Calculated results with some random noise added

Formula  Space group  Case  Functional  Remark  Result
zinc-blende SiGe  F-43m  1NN complex of P substituting for Ge with P occupying one Ge site, an ordered alloy  approximate HSE06  P_Ge–P_Ge(0) can rearrange into a lower defect; P_Ge–P_Ge can rearrange into a lower defect  ε(+1/0) above the valence band maximum 0.54 eV
baddeleyite-type HfO2  -  nearest-neighbor pair of substitutional W on the Hf sublattice and Sn at a Hf site  approximate HSE06  -  transition level above valence band (+2/+1) 2.85 eV
rutile GeO2  -  interstitial C atom [+4]  approximate r2SCAN  -  migration barrier (along [0 0 1]) 1.2 eV
4H-SiC  -  P substituting Si and migrating via a Si vacancy with charge +1  approximate r2SCAN  The program warned of excitonic_instability at the lowest form or on the highest hop, so an electronic state may not be the lowest; At the highest saddle the closed shell isn't the lowest electronic state; If the spin changes on the way, to 2 unpaired electrons, the barrier in r2SCAN could be as low as 5.53 eV; If the spin changes on the way, to 2 unpaired electrons, the barrier in HSE06 could be as low as 6.24 eV  migration enthalpy (within the (0 0 1) plane) 5.6 eV
α-Al2O3  -  Ge on Al's site next to interstitial O  approximate HSE06  -  location of ε(+2/+1) above the valence band edge 0.69 eV
rock-salt MgO  -  B on Mg's site next to Ga on Mg's site  approximate HSE06  B_Mg–Ga_Mg(-3) has rearranged away from the named sites; the host may rearrange around B_Mg–Ga_Mg(-3); some electrons of B_Mg–Ga_Mg(-3) may be the host's own; some electrons of B_Mg(-2) may be the host's own  stabilization energy of the pair in B_Mg(-2) + Ga_Mg(-1) → B_Mg–Ga_Mg(-3) 2.06 eV
GaAs  F-43m  S_As bound to a nearest-neighbour As vacancy, q = +2, zinc-blende  approximate r2SCAN  The guest and the vacancy have formal charges of one sign, so they may repel, and be kept together only by the definition  migration barrier (in all three dimensions) 2.34 eV
bixbyite In2O3  Ia-3  Mg-on-In substitution paired with one W atom in place of a host In atom at nearest-neighbour distance  approximate HSE06  -  binding energy (positive if they attract) (between neutral defects) 2.78 eV
ZrO2  P21/c  Ca migration by the interstitial mechanism, monoclinic, charge +2  approximate HSE06  -  migration barrier (within the (-1 0 2) plane) 2.4 eV
diamond  -  O at a C site  approximate HSE06  -  +2/+1 level, VBM-referenced 0.44 eV
orthorhombic Si2N2O  -  nearest-neighbor pair of C in place of one N atom and C in place of one N atom  approximate HSE06  -  binding energy (Fermi level at mid-gap) -0.28 eV
ZnTe  -  Cd substituting Zn and migrating via a Zn vacancy in the -2 charge state, zinc-blende  approximate HSE06  -  kinetic barrier to long-range diffusion (in all three dimensions) 1.19 eV
hexagonal La2O3  -  nearest-neighbor pair of a N_O substitution and substitutional Hf on the La sublattice  approximate HSE06  -  binding energy of the complex formed via Hf_La(-1) + N_O(-1) → Hf_La–N_O(-2) 0.04 eV
α-quartz SiO2  -  Hf on Si's site next to interstitial Na  approximate HSE06  the host may rearrange around Hf_Si–Na_i(-1); the host may rearrange around Na_i(-1)  charge-conserving binding energy for Hf_Si(0) + Na_i(-1) → Hf_Si–Na_i(-1) 1 eV
wurtzite AlN  -  1NN complex of one Ge atom in place of a host Al atom with an interstitial H atom  approximate HSE06  -  charge-conserving binding energy for Ge_Al(+1) + H_i(-1) → Ge_Al–H_i(0) 0.21 eV
Sc2O3  Ia-3  interstitially diffusing Fe with charge +1, bixbyite, unpaired electrons: 3  approximate r2SCAN  -  long-range migration barrier (in all three dimensions) 1.4 eV
wurtzite GaN  -  interstitial fluorine next to interstitial fluorine  approximate HSE06  the host may rearrange around F_i–F_i(+2); a lower state of F_i–F_i(+2) may be missing; the host may rearrange around F_i–F_i(+1)  transition level above valence band (+2/+1) 1.04 eV
zinc-blende BAs  -  carbon replacing an arsenic atom next to a vacant boron site  approximate HSE06  -  transition level above valence band (-2/-3) 0.96 eV
zircon-type HfSiO4  -  F on O's site next to Ti on Hf's site  approximate HSE06  -  position of the 0/-1 level above the VBM 5.89 eV
litharge-type SnO  -  complex of nitrogen replacing an oxygen atom and a vacancy on the oxygen site  approximate HSE06  -  binding energy of the neutral pair 1.15 eV
rhombohedral LaAlO3  R-3c  nearest-neighbour configuration of Si substituting for Al and the Mg-on-Al substitution  approximate HSE06  -  binding energy, neutral complex from neutral partners 5.04 eV
tetragonal SrTiO3  I4/mcm  one Na atom in place of a host Sr atom and the Sc_Ti substitutional defect on neighbouring sites  approximate HSE06  sensitive to the host's soft mode; the perfect host can distort, which the reference lacks  Fermi-level-dependent binding energy at the conduction band's bottom 0.26 eV
β-Ga2O3  -  Be on Ga's site next to Zr on Ga's site  approximate HSE06  -  fixed-charge binding energy for Be_Ga(-1) + Zr_Ga(+1) → Be_Ga–Zr_Ga(0) 0.68 eV
cubic BN  -  single Mg atom replacing B paired with a single B vacancy at nearest-neighbour distance  approximate HSE06  Mg_B–v_B can rearrange into a lower defect  -1/-2 thermodynamic level (from VBM) 2.31 eV
GaSb  F-43m  migration of interstitial Fe, zinc-blende, charge +1, unpaired electrons: 3  approximate r2SCAN  The search reached its limit of time before it had tried every likely hop, so a lower path is likelier than usual; The lowest form's or the saddle's largest moves, in the smaller cell and then in HSE06, add up to over 0.8 Å, so HSE06's value is less sure  activation energy for migration (in all three dimensions) 0.39 eV
Y3Al5O12  -  interstitial Ge atom, q = +4, garnet  approximate r2SCAN  r2SCAN's barrier changed by -0.59 eV from the smaller supercell to the larger, so it may not be converged in the cell's size; In r2SCAN a form with the displaced host atom further from the guest, or the host further rearranged, lies up to 0.6 eV below the lowest compact form  kinetic barrier to long-range diffusion (in all three dimensions) 1.16 eV
c-Si  -  defect pair of vanadium at an interstitial site and a gold substitutional  approximate DFT-HSE06  -  (2+/+) defect level above the top of the valence band 0.69 eV
WC-type TaN  -  vacancy-assisted W on Ta sites (with V_Ta)  approximate r2SCAN  -  migration energy (along [0 0 1]) 3.93 eV
InGaZnO4  P2/m  W-on-In substitution with a vacant In site as its nearest neighbour, an ordered alloy  approximate HSE06  -  binding energy (positive if they attract) (W_In(+2) + v_In(-3) → W_In–v_In(-1)) 3.08 eV
bulk 2H-WS2  -  vacancy left by a missing W atom immediately neighbouring a vacancy left by a missing S atom  approximate HSE06  -  stabilization energy of the pair in v_S(0) + v_W(0) → v_S–v_W(0) 2.3 eV
rutile SnO2  -  vacancy left by a missing O atom immediately neighbouring Ga occupying one Sn site  approximate HSE06  -  binding energy of the neutral pair 2.95 eV
TiO2  -  Sn_Ti with a neighbouring V_Ti, q = -4, anatase  approximate HSE06  The r2SCAN search in 96 sites also met a path whose top is at only about 2.1 eV  activation energy for migration (in all three dimensions) 2.23 eV